Values estimated by a neural network for known or invented materials (not simulated directly):

* hexagonal Ca$_{5}$V$_{3}$O$_{13}$ [P6$_{3}$/m]: ML-HSE06 electronic dielectric constant 3.21
* CuGaF6 [R-3]: ML-r2SCAN0 electronic dielectric constant 2.75
* trigonal ScCrTeO$_{6}$ [P$\bar{3}$1c]: ML-r2SCAN r2SCAN electronic dielectric constant 4.53
* Li2SeBr4 [Cmmm]: ML-r2SCAN electronic dielectric constant 4.42
* Mg3BeHg2S6 [P-1]: ML-r2SCAN electronic dielectric constant 5.20
* monoclinic Zr$_{2}$Ga$_{22}$S$_{2}$O$_{35}$ [C2/m]: ML-HSE06 electronic dielectric constant 3.65
* orthorhombic Na$_{2}$SiP$_{2}$ [Ibam]: ML-r2SCAN and r2SCAN+rVV10 electronic dielectric constant 6.14
* Ti2Zn3Mo3O16 [C2/m]: ML-r2SCANh electronic dielectric constant 4.25
* Rb4Sr2PaS8 [Pmmn]: ML-HSE06 electronic dielectric constant 3.91
* monoclinic K$_{2}$PbS$_{2}$ [P2$_{1}$/c]: ML-r2SCAN r2SCAN electronic dielectric constant 4.36
* monoclinic CsAgHfSe$_{3}$ [P2$_{1}$/m]: ML-r2SCAN r2SCAN electronic dielectric constant 6.48
* tetragonal Tm$_{2}$HgO$_{4}$ [I4$_{1}$/a]: ML-HSE06 electronic dielectric constant 4.39